Properties predicted by machine learning:

Task: estimate the ML-r2SCAN with HSE06 band edges result for ZrB12 on SiGe(001) (remark: this method failed a lab check).
Answer: n-type SBH 0.59 eV

Task: estimate the ML-r2SCAN with HSE06 band edges result for TaSn2/H-terminated diamond (001) (remark: this method failed a lab check).
Answer: n-type SBH 4.91 eV

Q: What does ML-r2SCAN with HSE06 band edges give for FeB4/InGaP2 (001) (remark: this method failed a lab check)?
A: The n-type SBH is 0.79 eV.

Task: estimate the ML-r2SCAN with HSE06 band edges result for HfRh/GaN (0001) (remark: this method failed a lab check).
Answer: n-type SBH 0.67 eV

Q: What does ML-r2SCAN with HSE06 band edges give for Pt3In/GaN (000-1) (remark: this method failed a lab check)?
A: The n-type SBH is 1.85 eV.

Q: What does ML-r2SCAN with HSE06 band edges give for Rh2Si/H-terminated diamond (111) (remark: this method failed a lab check)?
A: The n-type SBH is 4.76 eV.

Q: What does ML-r2SCAN with HSE06 band edges give for ScIn3/InP (001) (remark: this method failed a lab check)?
A: The n-type SBH is 0.02 eV.

Task: estimate the ML-r2SCAN with HSE06 band edges result for InBi/AlGaN2 (000-1) (remark: this method failed a lab check).
Answer: n-type SBH 2.76 eV